Compound, Symmetry, Method, Highest plasma frequency [eV]
Sb2Mn5Si, P3, ML-DFT-r2SCAN, 2.20
As4Pd2Se9, R3m, ML-r²SCAN+rVV10, 2.17
La2NiRh4Sn3, P-4m2, ML-DFT-r2SCAN, 3.09
Y2Pt4CuAs3, P-4m2, ML-DFT-r2SCAN, 3.98
TaRh3Zn2, Cmmm, ML-DFT-r2SCAN, 2.96
Pd5Cu5Zn2, I4mm, ML-DFT-r2SCAN, 5.98
CrRhAu6, P4/mmm, ML-DFT-r2SCAN, 4.87
Rb6InS4, P6_3mc, ML-r²SCAN+rVV10, 1.47
Er2Ni2Ga, P4/mmm, ML-DFT-r2SCAN, 4.94
Sc4In3Bi, Pmm2, ML-DFT-r2SCAN, 3.48
LaNbAl2, Cmmm, ML-DFT-r2SCAN, 4.53
Zr3RhIn2Zn3, P-62m, ML-DFT-r2SCAN, 3.02